At the ML-r2SCAN with hybrid band edges level, amorphous La0.7Ca0.3O1.35 on GaN (remark: a learned potential made the glass; this method failed a lab check) shows a conduction band discontinuity ΔEc (positive if higher in La0.7Ca0.3O1.35) of 1.54 eV.

At the ML-r²SCAN level, tetragonal La2Mg4Ga3Pd (space group P-4m2) shows a predicted band-gap energy of 0.00 eV.

At the ML-r²SCAN level, the (111) monoclinic Y2Zr4O11 surface (space group Cm) (from the bulk band edges) shows an ionisation energy of 6.72 eV.

According to ML-r²SCAN, orthorhombic InF3 (space group Pmn2_1) has a clamped-ion dielectric permittivity ε(∞) of 2.32.

At the ML-r²SCAN level, cubic Y4IrIn (space group F-43m) shows a shear elastic modulus of 32.2 GPa.

At the ML-r2SCAN+rVV10 level, ML ZrS2 on a Re (10-10) electrode shows a Wad (unrelaxed) of 2.69 J/m2.

According to an ML model of the study of a defect (r2SCAN+rVV10, against HSE06's band edges), H_i in monoclinic Rb3BiO (space group Cm) (remark: further charges may be stable) has an E_f(defect) at EF = (EV + EC)/2 for the most favorable chemical potentials of 0.97 eV.

At the ML-r2SCAN+rVV10 and HSE06 level, CsSnP (space group P-31m) shows a clamped-ion dielectric permittivity ε(∞) of 8.02.

According to ML-r²SCAN, monoclinic Sr5N2Se2 (space group C2/m) (at 300 K) has an isotopically pure lattice thermal conductivity of 1.82 W/(m K).

According to ML-r²SCAN, non-crystalline Sr15.3Si14.1Al10.9O59.8 (remark: a learned potential made the glass) has a ΔEf of -3.17 eV per atom.

According to ML-r2SCAN+rVV10, a CuAu (101) coating on LaOBr (001) (remark: this method failed a lab check) has a work of separation of 0.38 J/m2.

According to ML-r2SCAN+U, tetragonal LiMnVF6 (space group P4_2nm) has an effective mass of holes of 16.5 m_e.

According to ML-r2SCAN with HSE06 band edges, a RhTe2/AlN (0001) Schottky junction (remark: this method failed a lab check) has an n-type SBH of 1.93 eV.

According to ML-HSE06 with spin–orbit coupling, AlAs0.9375Sb0.0625/In0.1875Al0.3125Ga0.5As0.875Sb0.125 on GaAs(001) (remark: this method failed a lab check) has a conduction band discontinuity ΔEc (positive if higher in In0.1875Al0.3125Ga0.5As0.875Sb0.125) of 0.07 eV.

At the ML-r²SCAN level, the a-HfSiO4–crystalline RhCo interface, with 2 O/nm² at the interface (remark: a learned potential made the glass) shows a W_sep (unrelaxed) of 1.07 J/m2.

At the ML-HSE06 level, cubic Fr2RbScF6 (space group Fm-3m) shows a predicted band-gap energy of 8.51 eV.

According to ML-r²SCAN, the (0001) trigonal Ca3Ir5Ga surface (space group P-3m1) has a work function of 2.67 eV.

At the ML-r2SCAN+rVV10 level, orthorhombic Sn6Te3Se3S2 (space group P2_12_12_1) shows a ΔEf of -0.33 eV per atom.

According to ML-HSE06, trigonal InAl2P3 (space group P3m1) has a ΔEf of -0.58 eV per atom.

According to ML-r²SCAN, the (103) tetragonal Rb2SeCl4 surface (space group I4/mmm) has an ionisation energy of 5.58 eV.

At the ML-r2SCAN+rVV10 level, the (010) surface of SiSeBrF (space group Cmcm) shows an ionisation energy of 6.89 eV.

At the ML-r2SCAN+U level, orthorhombic BaCr2RuO6 (space group Pnma) shows a predicted band-gap energy of 0.51 eV.

At the ML-r2SCAN+rVV10 with HSE06 band edges level, the Cu3VS4 (100)/TmOI (001) heterojunction, coincidence cell 2 (remark: 4f levels left out) shows a valence band discontinuity ΔEv (positive if higher in Cu3VS4) of 1.71 eV.

According to ML-r2SCAN+rVV10, R-3m B13C2(01-12) on R-3c AlF3(0001) (remark: this method failed a lab check) has a work of separation of 1.57 J/m2.

At the ML-r²SCAN level, rhombohedral Sr10Ca5Co2Ag3Pt4 (space group R-3m) shows a predicted band-gap energy of 0.00 eV.

According to ML-r²SCAN, Ni5Mg (space group C2/m) has a ħω_p of 5.14 eV.

According to ML-r²SCAN, tetragonal Au4Zn3 (space group I4/mmm) has a shear elastic modulus of 22.7 GPa.

At the ML-r²SCAN level, the (100) cubic LiSe3 surface (space group Im-3m) shows a work function of 5.10 eV.

At the ML-r2SCAN+rVV10 level, tetragonal ordered Cs1.5K0.5S (space group P-4m2) (at 300 K) shows an isotopically pure lattice thermal conductivity of 1.00 W/(m K).

At the ML-r²SCAN level, non-crystalline Mg13.7Al13Ta11.5O61.8 (remark: a learned potential made the glass) shows a predicted Eg (with band tails) of 3.98 eV.

According to ML-r2SCAN+rVV10 with HSE06 band edges, Te_Mg in monoclinic Hg2MgTe3 (space group Cc) (remark: further charges may be stable) has an acceptor ionization energy (0/-1) of 0.96 eV.

According to ML-HSE06 with spin–orbit coupling, the CdxMg1−xTe (x = 0.5)/HgxCd1−xTe (x = 0.125) heterojunction (substrate: GaSb(001)) (remark: this method failed a lab check) has a valence band discontinuity ΔEv (positive if higher in Cd0.5Mg0.5Te) of -0.46 eV.